Within ML-r2SCAN meta-GGA, the Va_Zn^{0} defect in Al2N4SiZn (I-42m, no. 121) (Zn-rich) is found to have a unrelaxed formation energy of 6.2 eV.